Output of a DFT surrogate for real and hypothetical materials:

crystal  space group  case  method  remark  result
half-Heusler NiYSb  -  selenium atom occupying an antimony lattice site  ML-HSE06  further charges may be stable  charge-state transition level (+1/0) referenced to the VBM 0.4 eV
hafnium zinc nitride (Hf<sub>6</sub>Zn<sub>6</sub>N)  #227  -  ML-r2SCAN  -  bulk elastic modulus 134 GPa
Pt<sub>2</sub>Ir<sub>3</sub>Bi<sub>5</sub>Dy<sub>2</sub>Nd<sub>3</sub>  #109  -  ML-r2SCAN  -  rigidity modulus 39 GPa
hafnium phosphide (Hf<sub>5</sub>P<sub>3</sub>)  #193  pair of Hf_P and P_Hf antisite defects, charge: 0  ML-r2SCAN  -  total energy change on exchanging the positions of two nearby atoms 4.4 eV
intermetallic MoPd<sub>3</sub>  #14  -  ML-r2SCAN  without LO-TO splitting  top zone-centre optical mode 214 1/cm
intermetallic Mg<sub>6</sub>NiBi<sub>2</sub>  #189  -  ML-r2SCAN  -  rigidity modulus 19 GPa
TaV3O  P4/mmm  (110) surface  ML-PBEsol  -  vacuum work function 4.4 eV
Tl3VO4  P4mm  -  ML-HSE06  -  electronic part of the relative permittivity (ε<sub>el</sub>) 5.0
amorphous Ge<sub>0.21</sub>Te<sub>0.56</sub>S<sub>0.23</sub>  -  -  ML-r2SCAN+rVV10  a learned potential made the glass  formation energy per atom (E<sub>form</sub>) 0.0 eV atom⁻¹
BaB<sub>2</sub>GeSe<sub>6</sub>  #1  -  ML-r2SCAN+rVV10  -  conduction-band effective mass 1.0 m_e
TaNb on amorphous HfSiO4  -  -  ML-r2SCAN  a learned potential made the glass  work of separation W<sub>sep</sub> without relaxation 2.2 J m⁻²
GaN(000-1) with an Ir overlayer  -  -  ML-r2SCAN with HSE06 band edges  this method failed a lab check  Schottky barrier height for electrons 1.1 eV
intermetallic CaPd<sub>2</sub>Li  #225  -  ML-r2SCAN, quasi-harmonic to first order  -  α<sub>V</sub>/3 at 300 K (r2SCAN) 22 ppm/°C
Sb(0001)–β-YF3-type YF<sub>3</sub>(111) interface  -  -  ML-r2SCAN+rVV10  this method failed a lab check  reversible work per unit area to separate the interface into two free surfaces 0.3 J m⁻²
Ge(111) with a NiP overlayer  -  -  ML-r2SCAN with HSE06 band edges  this method failed a lab check  Schottky barrier height for electrons 0.6 eV
amorphous lanthanum silicon boron oxynitride (Si/(La+Si+B) = 0.37, B/(La+Si+B) = 0.19, N/(N+O) = 0.21)  -  -  ML-r2SCAN+rVV10  a learned potential made the glass  formation energy per atom (E<sub>form</sub>) -2.9 eV atom⁻¹